Output of a DFT surrogate for materials that may not exist

TaIr5O7 [P-3m1] by ML-DFT (r2SCAN) → Poisson's ratio ν 0.344